All results below come from a machine-learned surrogate that estimates what the named method would give; none is a calculation or measurement. Some random noise has been added.

Estimated r²SCAN puts the interfacial segregation energy for bismuth on the Ge sublattice sitting between the Ni<sub>2</sub>Ge film and the Ge(110) surface (remark: an idealized interface) at -1.20 eV.
Result for the zirconium interstitial in the interfacial region of amorphous Sc<sub>0.9</sub>Si<sub>0.1</sub>O<sub>1.55</sub>/Ge(001) (remark: an idealized interface; a learned potential made the glass), estimated r²SCAN level, segregation energy (final minus initial energy as the dopant leaves the semiconductor interior for the best interface site): -5.8 eV.
The interface segregation energy that estimated r²SCAN assigns to an extra boron atom between lattice sites at the HfSi<sub>2</sub>/Ge(001) interface (remark: an idealized interface) is -4.27 eV.
Evaluating the solute segregation energy (energy with the dopant at its preferred interface site less that with it in the semiconductor) for an extra gold atom between lattice sites at the interface that Si(111) forms with CaGe<sub>2</sub> (remark: an idealized interface) with estimated r²SCAN gives about -1.5 eV.
With exchange and correlation described by estimated r²SCAN, the segregation energy for the Fe/Ge(110) heterointerface hosting hydrogen at an interstitial site (remark: an idealized interface) is -1.77 eV.
In the estimated r²SCAN description of one palladium atom in an interstitial position at the interface of Pt on Si(111) (remark: an idealized interface), the dopant segregation energy (best interface site relative to the semiconductor interior, negative if the interface is preferred) is -2.8 eV.
With exchange and correlation described by estimated r²SCAN, the best-site segregation energy for the selenium-on-Si substitution at the interface that SiGe(110) forms with HfSi (FeB type) (remark: an idealized interface) is -2.34 eV.
What does estimated r²SCAN give for the interface segregation energy (lowest-energy interface site minus semiconductor bulk site) of scandium at an interstitial site at the plane of contact between TiSi and SiGe(001) (remark: an idealized interface)? -2.5 eV.
With estimated r²SCAN, the interface segregation energy for the amorphous La<sub>2</sub>O<sub>3</sub>/Si(001) heterointerface hosting the aluminum-on-Si substitution (remark: an idealized interface; a learned potential made the glass) is -0.90 eV.
If you need the segregation energy (negative when the best interface site is more stable than a site inside the semiconductor) for the B_Ge substitutional defect at the interface of Ge(111) with an overlayer of Ca<sub>5</sub>Si<sub>3</sub> (remark: an idealized interface), estimated r²SCAN gives 0.1 eV.
For the best-site segregation energy for an extra tantalum atom between lattice sites at the interface that SiGe(110) forms with HfSi (FeB type) (remark: an idealized interface), the estimated r²SCAN value is -3.7 eV.
Density functional theory with estimated r²SCAN puts the interface segregation energy (lowest-energy interface site minus semiconductor bulk site) for an interstitial hafnium atom at an interface site in the PtSi/SiGe(110) stack (remark: an idealized interface) at -2.9 eV.
For one sodium atom in an interstitial position in the interfacial region of Sb/Si(110) (remark: an idealized interface), the estimated r²SCAN segregation energy (negative when the best interface site is more stable than a site inside the semiconductor) is about -3.0 eV.
For an extra gold atom between lattice sites in the interfacial region of BaGe<sub>6</sub>/Si(110) (remark: an idealized interface), the interface segregation energy (lowest-energy interface site minus semiconductor bulk site) expected from estimated r²SCAN is -2.9 eV.
